| Crystal | Space group | Method | Result |
|---|---|---|---|
| Al4Mn16Rh3Ru | R3m | ML-DFT (r2SCAN) | plasma energy in r2SCAN 1.6 eV |
| Sr3LaGe2As6Pt8 | Pm | ML-DFT (r2SCAN) | plasma frequency 3.2 eV |
| In4As4Ir3Rh | Cmme | ML-r²SCAN, from the Fermi surface | mean plasma frequency 2.7 eV |
| Sr3Ta6Mn3Si3C4 | P-3m1 | ML-r²SCAN+rVV10 | plasma frequency 2.2 eV |
| CIrRh2Y | P4/mmm | ML-DFT (r2SCAN) | plasma frequency 2.1 eV |
| NbFeRh2 | I4/mmm | ML-DFT (r2SCAN) | plasma frequency 5.0 eV |
| Mg2ScTi3 | P3m1 | ML-DFT (r2SCAN) | plasma frequency 2.1 eV |
| AlTi2V | P4/mmm | ML-DFT (r2SCAN) | plasma frequency 2.7 eV |
| MgPt2SnSr | P4/nmm | ML-DFT (r2SCAN) | plasma frequency 4.5 eV |
| Fe4N6P2Sr3 | P1 | ML-DFT (r2SCAN) | plasma frequency 0.7 eV |
| S3Se4SiY8 | R-3m | ML-DFT (r2SCAN) | plasma frequency 3.8 eV |
| AuYZn3 | P4mm | ML-DFT (r2SCAN) | plasma frequency 6.3 eV |
| BaMg6Pt7Si5 | P4/m | ML-DFT (r2SCAN) | plasma frequency 3.4 eV |
| Pt3Sn2Zr2 | R3m | ML-DFT (r2SCAN) | plasma frequency 1.6 eV |
| Al4Hg | Pmmn | ML-DFT (r2SCAN) | plasma frequency 8.7 eV |
| CoLa2Ru | P4/mmm | ML-DFT (r2SCAN) | plasma frequency 3.7 eV |
| In4PdY2Zn2 | I4mm | ML-DFT (r2SCAN) | plasma frequency 4.3 eV |
| BaIrZn3 | I4mm | ML-DFT (r2SCAN) | plasma frequency 4.1 eV |
| AlCu2Ge5 | Pbam | ML-DFT (r2SCAN) | plasma frequency 4.5 eV |
| Co11PtY | C2/m | ML-DFT (r2SCAN) | plasma frequency 4.0 eV |
| Co8Hf3La6Ti3 | Pmmm | ML-DFT (r2SCAN) | plasma frequency 2.5 eV |
| Ca2Mg2Zn2AgAu | F-43m | ML-DFT (r2SCAN) | plasma frequency 6.1 eV |
| YMnRhPt2 | C2/m | ML-DFT (r2SCAN) | plasma frequency 2.6 eV |
| Sc2TiSi2Ge | R-3m | ML-DFT (r2SCAN) | plasma frequency 3.2 eV |